# Approximate values from a learned model for known or invented materials

ScRh/Ga<sub>2</sub>AsSb (001) by ML-DFT-r2SCAN -> interface energy 0.45 J/m²
CaAl<sub>2</sub>/GaN (10-10) by ML-DFT-r2SCAN -> interface energy 0.29 J/m²
MgAu on InAlP2(110) by ML-DFT-r2SCAN -> interface energy 0.57 J/m²
ScP/GaAs (001) by ML-DFT-r2SCAN -> interface energy 0.68 J/m²